These calculated values have been blurred a little, so none is exact

When the Al_Si substitutional defect next to one Al atom in place of a host Si atom in Si2N2O (space group Cmc21) is calculated with approximate HSE06, the binding energy of the neutral pair is 0.31 eV.
When the nearest-neighbour pair of a vacancy on the C sublattice and Al substituting for C in diamond is calculated with approximate HSE06, the complex binding energy for total charge 0 is 7.4 eV.
When N at a site normally held by O with Hf at a site normally held by Zr as its nearest neighbour in monoclinic ZrO2 is calculated with approximate HSE06, the neutral binding energy is 0.16 eV.
When the +4 state of Ta interstitial in zinc-blende ZnS (unpaired electrons: 1) is calculated with approximate r2SCAN (remark: In r2SCAN a form with the displaced host atom further from the guest, or the host further rearranged, lies up to 0.2 eV below the lowest compact form), the migration enthalpy (in all three dimensions) is 1.13 eV.
When Mn on Ga's site next to Sc on Ga's site in hexagonal GaN is calculated with approximate HSE06, the association energy for Mn_Ga(-1) + Sc_Ga(0) → Mn_Ga–Sc_Ga(-1) is -0.08 eV.
We ran approximate HSE06 on C on N's site next to Mg on B's site in bulk hexagonal BN (remark: C_N–Mg_B(-1) has rearranged away from the named sites) and found that its 0/-1 ionization level above the VBM is 2.62 eV.
We ran approximate HSE06 on a complex of F replacing an O atom and a W atom occupying a Hf site in Hf0.5Zr0.5O2 in hafnia's polar orthorhombic form, with Hf and Zr in alternate (001) planes (remark: some electrons of F_O–W_Hf(-5) may be the host's own; F_O–W_Hf(-5) may not be converged; some electrons of W_Hf(-4) may be the host's own) and found that its pair binding energy at total charge -5 is 0.83 eV.
We ran approximate HSE06 on the N_O-S_O complex in zincite (ZnO) (remark: N_O–S_O can rearrange into a lower defect) and found that its ε(+3/+2) − E_V is -0.05 eV.
We ran approximate HSE06 on a vacancy of Ga next to a vacancy of P in cubic GaP and found that its depth of the +1/0 level below the CBM is 1.79 eV.
When S on O's site next to Ta on Hf's site in monoclinic HfO2 is calculated with approximate HSE06 (remark: the host may rearrange around S_O–Ta_Hf(+7); S_O–Ta_Hf(+7) may not be converged; the host may rearrange around S_O(+6); S_O(+6) may not be converged; a level of S_O–Ta_Hf may be missing), the energy gain upon S_O(+6) + Ta_Hf(+1) → S_O–Ta_Hf(+7) is -1.07 eV.
We ran approximate HSE06 on In occupying one Ga site as a nearest neighbour of one S atom in place of a host O atom in β-Ga2O3 and found that its Fermi-level-dependent binding energy at the conduction band's bottom is -0.06 eV.
We ran approximate HSE06 on the Cu_Ga-In_Ga pair in zinc-blende GaAs and found that its position of the -1/-2 level above the VBM is 1.04 eV.
We ran approximate HSE06 on a single Ga atom replacing In as a nearest neighbour of the O_i defect in bixbyite In2O3 and found that its transition level above valence band (+2/+1) is 0.93 eV.
We ran approximate HSE06 on F on O's site next to a vacancy of O in hafnon, HfSiO4 and found that its charge-neutral pair binding energy is 1.12 eV.
When a vacant N site beside a Ge_Al substitution in wurtzite AlN is calculated with approximate HSE06 (remark: Ge_Al–v_N(-4) may not be converged), the binding energy (positive if they attract) (Ge_Al(-1) + v_N(-2) + e⁻ → Ge_Al–v_N(-4)) is 3.43 eV.
When an interstitial F atom and Mg at a site normally held by Si side by side in α-quartz SiO2 (space group P3221) is calculated with approximate HSE06 (remark: Mg_Si–F_i(-3) may not be converged; Mg_Si–F_i can rearrange into a lower defect; F_i can rearrange into a lower defect), the binding energy (positive if they attract) (Mg_Si(-2) + F_i(-1) → Mg_Si–F_i(-3)) is -1.38 eV.
We ran approximate HSE06 on N on O's site next to Zn on Al's site in corundum (Al2O3) (remark: the host may rearrange around N_O–Zn_Al(+3)) and found that its reaction energy gain for N_O(+3) + Zn_Al(0) → N_O–Zn_Al(+3) is 2.26 eV.
We ran approximate r2SCAN on Sr_Ge bound to a nearest-neighbour Ge vacancy, q = -6 in GeO2 (space group P42/mnm) (rutile) (remark: The guest and the vacancy have formal charges of one sign, so they may repel, and be kept together only by the definition) and found that its hopping barrier for long-range diffusion (along [1 1 0]) is 2.41 eV.
We ran approximate HSE06 on a vacant C site and a vacant Si site on neighbouring sites in 4H-SiC (space group P63mc) and found that its transition level above valence band (0/-1) is 2.04 eV.
We ran approximate r2SCAN on Ru_int with charge +1 in InP (space group F-43m) (zinc-blende, unpaired electrons: 3) (remark: The search reached its limit of time before it had tried every likely hop, so a lower path is likelier than usual) and found that its activation energy for migration (in all three dimensions) is 0.11 eV.
We ran approximate HSE06 on one Si atom in place of a host Sc atom as a nearest neighbour of one F atom in place of a host O atom in bixbyite Sc2O3 and found that its +2/0 level, VBM-referenced is 4.55 eV.
When a complex of Al substituting for Sn and Sb on the Sn site in rutile SnO2 (space group P42/mnm) is calculated with approximate HSE06, the binding energy when E_F lies at the conduction band's bottom is 0.39 eV.
We ran approximate HSE06 on the nearest-neighbour configuration of the F_i defect and the Ca monovacancy in CaF2 (space group Fm-3m) and found that its binding energy for v_Ca(-2) + F_i(0) → v_Ca–F_i(-2) is -0.01 eV.
We ran approximate r2SCAN on the +1 state of N(O) diffusing via V(O) in rhombohedral LiTaO3 and found that its kinetic barrier to long-range diffusion (within the (0 0 1) plane) is 2.25 eV.